Estimated by a model fitted to DFT

Formula; Space group; System; Functional; Result
GeO2; -; vacancy-assisted Sr on Ge sites (with V_Ge), q = -6, rutile; estimated HSE06; activation energy for migration 2.7 eV
La2O3; -; +1 state of the I_O–V_O complex, hexagonal; ML-HSE06; rate-limiting migration barrier 3.03 eV
HfO2; P21/c; N on the O site paired with a O vacancy in the -1 charge state, monoclinic; ML-estimated r2SCAN; rate-limiting migration barrier 3.03 eV
LaAlO3; R-3c; Sn migration by the interstitial mechanism, rhombohedral, charge +4; surrogate HSE06; migration barrier 2.22 eV